Surrogate-model predictions

compound; symmetry; case; method; result
3C-SiC; -; Al on Si's site next to interstitial Cl; estimated HSE06; defect-pair binding energy for Al_Si(-1) + Cl_i(+1) → Al_Si–Cl_i(0) 1.07 eV
monoclinic HfO2; P21/c; Ag on the Hf site next to a Cu_i interstitial; ML-HSE06; binding energy (positive if they attract) (Ag_Hf(-1) + Cu_i(+2) → Ag_Hf–Cu_i(+1)) 1.29 eV
monoclinic ZrO2; P21/c; Ba on Zr's site next to Y on Zr's site; estimated HSE06; binding energy for Ba_Zr(-2) + Y_Zr(-1) → Ba_Zr–Y_Zr(-3) -0.25 eV
Si-I; -; Ag on Si's site next to interstitial Cr; ML-HSE06; binding energy (positive if they attract) (Ag_Si(-2) + Cr_i(+1) → Ag_Si–Cr_i(-1)) 1.64 eV
diamond; -; N_C-Si_C pair; estimated HSE06; binding energy (positive if they attract) (Fermi level at the conduction band's bottom) 1.3 eV
wurtzite GaN; -; manganese on the gallium site paired with a Ta_Ga substitution; surrogate HSE06; binding energy (positive if they attract) (Mn_Ga(-1) + Ta_Ga(+2) → Mn_Ga–Ta_Ga(+1)) 1.19 eV
alpha-quartz SiO2; P3221; Ga on O's site next to Sn on Si's site; estimated HSE06; binding energy (positive if they attract) (Ga_O(-1) + Sn_Si(-1) → Ga_O–Sn_Si(-2)) -0.3 eV
α-Al2O3; -; Nb_Al-O_i pair; ML-HSE06; stabilization energy of the pair in Nb_Al(+1) + O_i(-2) → Nb_Al–O_i(-1) 2.16 eV
hexagonal La2O3; -; extra, interstitial O atom beside Ga substituting for La; ML-predicted HSE06; binding energy associated with Ga_La(0) + O_i(+2) → Ga_La–O_i(+2) 0.36 eV
wurtzite AlN; -; Ba on Al's site next to La on Al's site; ML-estimated HSE06; binding energy (positive if they attract) (Ba_Al(+1) + La_Al(+1) → Ba_Al–La_Al(+2)) 0.28 eV
Hf0.5Zr0.5O2 in hafnia's polar orthorhombic form, with Hf and Zr in alternate (001) planes; -; Li at a Zr site beside C on the Hf site; ML-predicted HSE06; complex binding energy with E_F at the conduction band's bottom -1.19 eV